{"formula": "rhombohedral RbNbO(SO4)2", "sg": "R3m, no. 160", "xc": "ML-HSE06, on the structure from r2SCAN", "high-frequency dielectric constant (HSE06)": 2.68}
{"formula": "tetragonal ZrRuOsSi", "sg": "P-421c, no. 114", "xc": "ML-DFT (r2SCAN)", "total (electronic + ionic) dielectric constant": 56.5}